Output of a DFT surrogate for known or invented materials:

When Nb2WRe5N12 (space group P321) is calculated with ML-DFT-PBEsol, the G-modulus is 147 GPa.

When an Al0.75Ga0.25P0.25Sb0.75/InPSb (Sb fraction 0.125) heterostructure, pseudomorphic on GaSb(001) is calculated with ML-HSE06 + SOC (remark: this method failed a lab check), the valence band offset of Al0.75Ga0.25P0.25Sb0.75 with respect to InP0.875Sb0.125 is 0.26 eV.